Properties predicted by machine learning for known or invented materials.

With ML-HSE06, we obtain for the (102̄) facet of CuAlOS in P2₁/c (from the bulk band edges) an ionization potential (IP) of 5.96 eV.
With ML-DD-RSH-CAM, we obtain for the Nd_{Mo} defect in Cu₂MoO₄ in Fddd (remark: further charges may be stable; 4f levels left out) a charge-state transition level (0/−1) referenced to the VBM of 1.83 eV.
Calculations on a-B₀.₈Sr₀.₂O₁.₀₂N₀.₂₅ on a 4H-SiC substrate with ML-r2SCAN with hybrid band edges (remark: a learned potential made the glass; this method failed a lab check) yield a CBO (B₀.₈Sr₀.₂O₁.₀₂N₀.₂₅ minus 4H-SiC) of 2.26 eV.
Calculations on the v_{Y}[0] defect in YAgV₂ in Cmcm (Y-rich) with ML-r2SCAN yield an E_f of 3.16 eV.
Calculations on a-SiYMgTiOx (Si:Y:Mg:Ti = 45:34:16:5) with ML-r2SCAN (remark: a learned potential made the glass) yield an estimated bandgap with tail states of 3.60 eV.
With ML-r2SCAN+rVV10 with HSE06 band edges, we obtain for Sr(111) on YF₃(111) (β-YF3 structure) a ΦBn of 2.30 eV.
With ML-r2SCAN, we obtain for Be₃NpO₄(OH)₂ in Fdd2 an ε_inf of 3.85.
Calculations on O vacancy in Sr3SiO5 in I4/mcm with ML-HSE06 (remark: further charges may be stable) yield a charge-state transition level (+1/0) referenced to the VBM of 4.24 eV.
With ML-r2SCAN, we obtain for EuCaH₄ in P2₁/m an estimated energy band gap of 0.32 eV.
With ML-r2SCAN+rVV10, we obtain for the ScRh₃(111)/CaO(100) interface (remark: this method failed a lab check) a work of separation (WoS) of 1.20 J/m².
Calculations on a SiGe (Ge fraction 0.90625)/SiGe (Ge fraction 0.53125) heterostructure on a (001) Si₀.₂₅Ge₀.₇₅ substrate with ML-HSE06+SOC (remark: this method failed a lab check) yield a conduction band offset Ec(Si₀.₄₆₈₇₅Ge₀.₅₃₁₂₅) − Ec(Si₀.₀₉₃₇₅Ge₀.₉₀₆₂₅) of -0.29 eV.
Calculations on the interface between WZr and a-ZrO₂, with 2 interfacial O atoms per nm² with ML-r2SCAN (remark: a learned potential made the glass; this method failed a lab check) yield a gate electrode EWF of 3.70 eV.
Calculations on C₁₂H₉Cl₂CuSb₃S in Cc with ML-r2SCAN+rVV10 yield an electron effective mass m* of 4.8 m_e.
Calculations on the Ta(110)/NbRuSb(110) contact with ML-r2SCAN+rVV10 with HSE06 band edges (remark: this method failed a lab check) yield a ΦBn of 0.31 eV.
Calculations on Ba₃Se₂ in I4/mmm with ML-r2SCAN yield an estimated energy band gap of 0.00 eV.
Calculations on a-Ga–Te–Se (55 at.% Ga, 37 at.% Te and 8 at.% Se) with ML-r2SCAN+D3 (remark: a learned potential made the glass) yield an estimated Eg (without band tails) of 1.52 eV.
With ML-r2SCAN, we obtain for Tc3Rh on amorphous ZrO2 (remark: a learned potential made the glass) a rigid work of separation of 2.46 J/m².
Calculations on Ti(0001) on KCl(110) (rock salt structure) with ML-r2SCAN+rVV10 with HSE06 band edges yield a ΦBn of 1.15 eV.
Calculations on a solid solution of rhodium in cobalt at a temperature of 900 K with ML-r2SCAN yield a grain boundary segregation free energy of -0.22 eV.
Calculations on Aem2 Bi2TeO5(100) on Aea2 Si2CN4(100) with ML-r2SCAN+rVV10 with HSE06 band edges yield a valence band offset Ev(Bi₂TeO₅) − Ev(Si₂CN₄) of 0.00 eV.
Calculations on the (001) facet of CuCrO₄ in Cmcm with ML-r2SCAN+U+rVV10 yield a γ_surf of 0.66 J/m².
With an ML model of a dielectric-dependent hybrid+SOC, we obtain for a KTaO₃/K₀.₅Ag₀.₅SbO₃ heterostructure on a (001) BaTiO₃ substrate (remark: this method failed a lab check) a conduction band offset Ec(K₀.₅Ag₀.₅SbO₃) − Ec(KTaO₃) of -2.10 eV.
Calculations on amorphous Si63Ta37 oxide with ML-r2SCAN (remark: a learned potential made the glass) yield an E_form of -2.93 eV per atom.
Calculations on the Cu(110)/BaZrN₂(001) interface with ML-r2SCAN+rVV10 (remark: this method failed a lab check) yield a work of separation (WoS) of 1.39 J/m².